Surrogate-model predictions

We ran surrogate r2SCAN+rVV10 on cubic Pt(100) on rhombohedral KErS<sub>2</sub>(10-14) (remark: this method failed a lab check: work of separation) and found that its work of separation is 1.7 J/m².